All values below are estimates from a machine-learned model of what the named method would give, not calculations or measurements. Some random noise has been added.

Density functional theory with ML-predicted r2SCAN puts the segregation energy (dopant energy at the best interface site minus that inside the semiconductor) for substitutional Al on the Ge site located at the Ge(001)/SrSi boundary (remark: an idealized interface) at about -0.2 eV.
The value we adopt for the ML-predicted r2SCAN dopant segregation energy (positive if the dopant prefers the semiconductor interior to every interface site) of an interstitial Cr atom at the buried interface of Ir (fcc)-covered Si(111) (remark: an idealized interface) is -1.6 eV.
When a single H interstitial where WSi2 meets Si(001) (remark: an idealized interface) is treated with ML-predicted r2SCAN, the bulk-to-interface transfer energy (dopant energy at the best interface site minus that in the semiconductor) is about -2.24 eV.
Our ML-predicted r2SCAN estimate of the segregation energy (minimum dopant energy over interface sites minus its energy within the semiconductor) for N at an interstitial site at the Mo3Si/Si(111) interface (remark: an idealized interface) is 0.2 eV.
